1. Hf2PdZn6 (P-3m1, trigonal): ML-r²SCAN imaginary part of the interband dielectric function at 0.75 eV 65
2. V14S5 (Pnma, orthorhombic): ML-r²SCAN imaginary part of the interband dielectric function at 0.75 eV 69
3. BaRhAl6 (P4/mmm): ML-r²SCAN imaginary part of the interband dielectric function at 0.75 eV 48.4
4. Sr2Zn6Ga3 (P-62m, hexagonal): ML-r²SCAN imaginary part of the interband dielectric function at 0.75 eV 50.5
5. CaLa4Lu3Se8 (R-3m): ML-r²SCAN+rVV10 imaginary part of the interband dielectric function at 0.75 eV 7.0
6. LaSi3Cu2 (P6/mmm, hexagonal): ML-r²SCAN imaginary part of the interband dielectric function at 0.75 eV 38.4
7. Mg15Zn3Ag6Rh2Au4 (P4/mmm, tetragonal): ML-r²SCAN imaginary part of the interband dielectric function at 0.75 eV 62
8. Ga4HfIr5 (P4/mmm): ML-r²SCAN imaginary part of the interband dielectric function at 0.75 eV 28.5